Estimated by a model fitted to DFT

* ZnSe [F-43m], I migration by the vacancy mechanism, zinc-blende, on Se's site, paired with a vacancy of Se, charge +3: estimated r²SCAN migration barrier 1.75 eV